Within ML-r²SCAN, the BeTi/a-Al2O3 interface (remark: a learned potential made the glass) is found to have a unrelaxed work of separation of 3.61 J/m².

a cubic TbZn(111)/tetragonal TiAl(101) stack was studied in ML-r2SCAN+rVV10 (remark: this method failed a lab check), where its work of separation equals 2.62 J/m².

The (10-11) surface of Ba2Ag7 in R-3m was studied in ML-r2SCAN+rVV10, where its surface energy equals 0.79 J/m².

RbAm3Te4 in P63/mmc was studied in ML-GGA-PBEsol, where its shear modulus equals 17.9 GPa.

Bi2AuMg in P3m1 was studied in ML-r2SCAN+rVV10, where its formation energy equals -0.12 eV per atom.

Sn3PtNi4Dy2 in P-4m2 was studied in ML-r²SCAN, where its plasma frequency equals 4.14 eV.

monolayer PtSe2/CuZn(110) was studied in ML-r2SCAN+rVV10 with HSE06 band edges (remark: this method failed a lab check), where its electron barrier equals 0.89 eV.

amorphous 65.8TiO2–24.2Ga2O3–10.1Y2O3 (mol%) was studied in ML-r²SCAN (remark: a learned potential made the glass), where its formation energy equals -2.82 eV/atom.

Within an ML model of a learned potential, amorphous Si0.71Sr0.18Sc0.08Al0.03O1.419N0.231 is found to have a density of 2.93 g/cm³.

Within ML-HSE, AgNdCl4 in P-3 (remark: 4f levels left out) is found to have a predicted band gap of 4.79 eV.

Within ML-r2SCAN+rVV10, a cubic PrN(100)/tetragonal WO3(001) stack (remark: this method failed a lab check) is found to have a work of separation of 0.90 J/m².

SnDy2GeS7 in P2/c was studied in ML-r²SCAN, where its mean electron effective mass equals 0.75 electron masses.